# Properties predicted by machine learning (not first-principles results)

compound; symmetry; system; method; remark; result
InCl3 bilayer; -; -; ML-r2SCAN+rVV10; this method failed a lab check; W_sep 0.17 J m⁻²
zinc orthosilicate phase II; -; neutral O monovacancy, O-rich; ML-DFT-r2SCAN; -; defect formation energy 5.4 eV
rhombohedral Hf2ZrN2; R3m, No. 160; -; ML-DFT-r2SCAN; -; E_form -1.6 eV per atom
cubic RbBiTe2 (311) surface; Fd-3m, No. 227; -; ML-DFT-r2SCAN; -; E_surf 0.2 J m⁻²